compound & space group & method & remark & estimated VBM–CBM gap [eV] \\
\hline
PmAu$_{2}$O$_{6}$ & P$\bar{3}$1m & ML-r2SCAN meta-GGA & 4f levels left out & 0.00 \\
RbCuSnAs$_{2}$ & I4mm & ML-r2SCAN+rVV10 & - & 0.00 \\
La$_{4}$Mg$_{7}$Bi$_{4}$SbN$_{3}$ & C222 & ML-r2SCAN+rVV10 & - & 0.03 \\
Mn$_{3}$VWO$_{8}$ & Pmc2$_{1}$ & ML-r2SCAN+U & - & 1.29 \\